Approximate values: calculated results with some random noise added.

Density functional theory with approximate r²SCAN puts the grain-boundary segregation free energy ΔG_seg for La in Cu at 900 K at -2.14 eV.
Result for Fe-doped Ni at 600 K, approximate r²SCAN level, grain-boundary segregation free energy ΔG_seg: about -0.25 eV.
If you need the grain-boundary segregation free energy ΔG_seg for Co-doped Ir at 500 K, approximate r²SCAN gives -0.31 eV.
Result for Zr-doped Al at 450 K, approximate r²SCAN level, grain-boundary segregation free energy ΔG_seg: -0.20 eV.
Applied to Sn-doped Mo at 900 K, approximate r²SCAN gives the grain-boundary segregation free energy ΔG_seg as -0.78 eV.
When Au-doped Mo at 750 K is treated with approximate r²SCAN, the grain-boundary segregation free energy ΔG_seg is about -1.12 eV.
